Estimates, from a fitted model

ML-estimated relative permittivity
TaCd<sub>2</sub>ScO<sub>6</sub>, 30.0
P4/nmm InSeBr, 10.6
Rb<sub>2</sub>N<sub>2</sub>Se<sub>7</sub>, 8.7
In4Nb2O11, 24.5
Ba<sub>0.384</sub>Mn<sub>1.536</sub>Nd<sub>0.04</sub>Ce<sub>0.04</sub>MgGe<sub>2</sub>O<sub>7</sub> (P-42<sub>1</sub>m, #113), 9.5
Sr<sub>2</sub>TbNbCe<sub>0.018</sub>O<sub>5.89</sub>Pt<sub>0.15</sub>, 27.5
ErP<sub>5</sub>O<sub>14</sub>, 5.9
RbZn4Sb3O12, 11.3
Ga<sub>3</sub>ErSr<sub>4</sub>O<sub>10</sub>, 12.3
CrMgTa<sub>2</sub>La<sub>2</sub>O<sub>12</sub>, 21.6
NiCs<sub>4</sub>I<sub>6</sub>, 5.9
LuTiNbO6, 24.4
CaGe<sub>2</sub>B<sub>2</sub>Se<sub>8</sub>, 11.2
Hf0.84Y0.16O1.943, 21.3
Pr2LuIO4, 15.0